Estimates for ideal, clean interfaces

formula; method; remark; work of separation [J m-2]
rock-salt GdSb(100)/zircon-type HfSiO4(101) interface; estimated r2SCAN+rVV10; this method failed a lab check: work of separation; 1.51
cubic LuRh2(100)/trigonal ZrS2(0001) interface; estimated r2SCAN+rVV10; this method failed a lab check: work of separation; 1.71
rock-salt PaN(111)/orthorhombic Ru5Si3(010) interface; estimated r2SCAN+rVV10; -; 4.86
tetragonal TiAlN2(001) [rock salt (100)]/monoclinic CuNbO3(110) interface; estimated r2SCAN+rVV10; this method failed a lab check: work of separation; 1.83
cubic SrHg(100)/perovskite LaRhO3(001) interface; estimated r2SCAN+rVV10; this method failed a lab check: work of separation; 2.96
Fm-3m Al(111) on Pm-3m Ni3Ge(111); estimated r2SCAN+rVV10; -; 3.31
orthorhombic IrSi(011)/rhombohedral KYS2(0001) interface; estimated r2SCAN+rVV10; this method failed a lab check: work of separation; 0.41
B27-TiB(001)/cubic Li2Se(110) interface; estimated r2SCAN+rVV10; this method failed a lab check: work of separation; 1.28
P63/mmc Ru(10-10) on Pnma Ru2Si(010); estimated r2SCAN+rVV10; -; 5.11
tetragonal FePt(101)/tetragonal Ir3Si(110) interface; estimated r2SCAN+rVV10; -; 4.29
cubic HfRu(110)/tetragonal Nb5Se4(110) interface; estimated r2SCAN+rVV10; -; 2.25
cubic BP(110)/cubic Li2AgSb(110) interface; estimated r2SCAN+rVV10; -; 1.18
P-6m2 MoP(10-11) on P-3m1 Ni2In3(01-11); estimated r2SCAN+rVV10; -; 2.42
Fd-3m TiW(100) [bcc (100)] on P63/mmc Mo2GaC(0001); estimated r2SCAN+rVV10; -; 4.83
monoclinic Ga2Se3(010)/fluorite CaF2(110) interface; estimated r2SCAN+rVV10; -; 0.79
Pm-3m YMg(100) on Pm-3m LaZn(110); estimated r2SCAN+rVV10; -; 1.86
tetragonal Sn(110)/tetragonal V3B2(100) interface; estimated r2SCAN+rVV10; -; 3.08
tetragonal CuInSe2(101)/wurtzite-derived Zn2PN3(100) interface; estimated r2SCAN+rVV10; -; 0.7
Ibam Ba2ZnBi2(110) on I4/m Ga2Te5(100); estimated r2SCAN+rVV10; -; 0.84
orthorhombic Te2SO7(110)/orthorhombic PbO(100) interface; estimated r2SCAN+rVV10; -; 0.3
cubic LaPt2(111)/B2 PrMg(110) interface; estimated r2SCAN+rVV10; -; 2.16
hexagonal TaSi2(0001)/cubic LaMg(110) interface; estimated r2SCAN+rVV10; -; 2.78
cubic NbC(100)/L10 NbIr(100) interface; estimated r2SCAN+rVV10; -; 3.36
cubic VN(100)/orthorhombic PtGe2(110) interface; estimated r2SCAN+rVV10; -; 1.17